Surrogate-model predictions

With ML-estimated r2SCAN+rVV10, we obtain for the PtTe2(0001) [P-3m1]/AlP(110) [F-43m] interface (remark: this method failed a lab check: work of separation) a work of separation of 0.38 J m⁻².
With ML-estimated r2SCAN+rVV10, we obtain for the Ti2AlN(0001) [P6_3/mmc]/ZrRh3(100) [Pm-3m] interface a work of separation of 5.82 J m⁻².
Calculations on the Ru(10-10) [P6_3/mmc]/ZrNi3(10-10) [P6_3/mmc] interface with ML-estimated r2SCAN+rVV10 yield a work of separation of 5.88 J m⁻².
With ML-estimated r2SCAN+rVV10, we obtain for Pm-3m TmTl(111) on Pnma BaCO3(100) (remark: this method failed a lab check: work of separation) a work of separation of 1.33 J m⁻².
Calculations on the CuS2(110) [Pa-3]/LiZnN(110) [F-43m] interface with ML-estimated r2SCAN+rVV10 (remark: this method failed a lab check: work of separation) yield a work of separation of 1.14 J m⁻².
With ML-estimated r2SCAN+rVV10, we obtain for P63/mmc NiAs(10-10) on R-3m Ba3P2O8(0001) (remark: this method failed a lab check: work of separation) a work of separation of 0.36 J m⁻².
Calculations on P-3m1 TiSe2(0001) on R-3m SnSb2Te4(0001) with ML-estimated r2SCAN+rVV10 (remark: this method failed a lab check: work of separation) yield a work of separation of 0.27 J m⁻².
Calculations on Hf(0001) deposited on Sc-terminated aluminium diboride-type ScB2(0001) with ML-estimated r2SCAN+rVV10 (remark: this method has passed no lab check, and failed one on pairs that react) yield a work of separation of 3.16 J m⁻².